Estimates, from a fitted model

Columns: ML-estimated fundamental band gap [eV]; ML-estimated mean atomic volume [Å³]; ML-estimated Debye temperature [K]; ML-estimated melting point [kelvin]; ML-estimated Young's modulus [GPa]
Mn0.1Mg0.9O is 5.3 9.6 850 2365 270
Rb2Ge2Cd3S8 is 2.9 26 200 1100 35
Eu1 O1 P1 Zn1 is 1.2 17.9 310 1610 100
KSmBeSe3 is 2.7 26 210 1442 45
Cu9 Na3 Te16 Ti3 Zr1 is 0.70 27 160 1024 32
Br10 Fe1 Ir1 Se1 is 1.9 31 120 481 17
P6_3/mmc TeMo1.4W0.6Se3 is 1.4 21 230 1439 80
Cl9 Cu2 O7 Re3 is 1.8 21 160 485 21
NdDy3Fe2O9 is 2.1 12.6 440 2070 190
Ca1 Cu2 La2 S6 is 1.8 21 290 1423 80
In5NaS12Hg4 is 2.0 23 190 1069 49
F-43m Cd0.9Sr0.1O is 2.5 14.1 310 1571 100
As2 Ca1 Sn1 (I-42d) is 0.9 28 210 1114 38
RbTiPS5 is 1.7 25 250 968 35
Cs0.94K0.06Zn4As3 is 0.9 23 230 1246 54
Cs2 O6 Se1 Ti1 is 3.7 18.3 260 1109 52
Cl4 Eu3 S2 Zn1 is 2.6 25 230 1251 52
Fe1 Se4 Y2 is 1.2 26 240 1664 63
B3 Co4 Pr1 S12 is 1.1 16.9 350 1204 90
LiBiP2O6 is 3.9 13.2 350 1074 74
PdSe1.5S0.5 is 0.62 21 210 946 53
Zn0.9Mg0.1Ga2O4 is 4.6 10.5 550 1955 220
HoFe0.7Cr0.3Te3 is 0.12 27 180 1320 58
Ag2 Cs2 Se4 Ti1 is 2.0 30 160 1187 32